Calculated results with some random noise added

formula  system  method  remark  result
tetragonal SrTiO3  vacancy on the Sr site beside a V_O vacancy  approximate HSE06  sensitive to the host's soft mode; the perfect host can distort, which the reference lacks  binding energy when E_F lies at the conduction band's bottom -0.23 eV
zinc-blende SiC  phosphorus substituting for silicon next to phosphorus replacing a silicon atom  approximate HSE06  -  binding energy for E_F pinned at the valence band's top -0.81 eV
α-Al2O3  substitutional Ge on the Al sublattice next to Zn in place of one Al atom  approximate HSE06  -  energy lowering upon pairing, Ge_Al(-1) + Zn_Al(-1) → Ge_Al–Zn_Al(-2) -0.39 eV